- MoTeSe (space group No. 186): ML-r2SCAN+rVV10 and PBEsol static εr 16.2
- RbSbS₂ (space group No. 148): ML-r2SCAN predicted band gap 2.22 eV
- amorphous Co46As43La11 oxide: an ML model of a learned potential ρ 4.18 g cm⁻³
- ZnAl₂SnN₄ (space group No. 31): ML-DD-r2SCANH with spin-orbit coupling predicted band gap 3.73 eV
- Ag₀.₀₈Sn₀.₀₅Sb₀.₀₈Se₀.₇₉ glass: ML-r2SCAN+rVV10 (remark: a learned potential made the glass) ρ 5.05 g cm⁻³
- β-AlₓIn₁₋ₓGaO₃ (x = 0.5)/β-Al₀.₂₅In₀.₂₅Ga₁.₅O₃ heterojunction, strained to β-Al₀.₅In₀.₅GaO₃ (010): an ML model of a dielectric-dependent hybrid + spin-orbit coupling (remark: this method failed a lab check) band offset VBM(first layer) − VBM(second layer) 0.14 eV
- ZnSe(111)A on top of HgZr₃Te₇(001) [P2₁/m]: ML-r2SCAN+rVV10 with HSE06 band edges band offset VBM(film) − VBM(substrate) -0.44 eV
- Ni₃₁Ge (space group No. 225): ML-r2SCAN G 101 GPa
- BaYON (space group Pca21): ML-r2SCAN electron effective mass m* 0.52 m_e
- Cd₀.₁₈₇₅Mg₀.₈₁₂₅S₀.₆₈₇₅Te₀.₃₁₂₅/HgₓMg₁₋ₓSe (x = 0.4375) heterojunction, strained to GaSb (110): ML-HSE06 + spin-orbit coupling (remark: this method failed a lab check) band offset VBM(first layer) − VBM(second layer) 0.11 eV
- Mg₂MnSeBi₂ (space group No. 1), Mg vacancy defect, at the allowed chemical potentials that minimize its formation energy: ML-r2SCAN with HSE06 band edges (remark: further charges may be stable) formation energy with the Fermi level at midgap 0.65 eV
- ZnCrP₂S₆(100) surface (space group No. 4): ML-r2SCAN+rVV10 specific surface energy 0.26 J m-2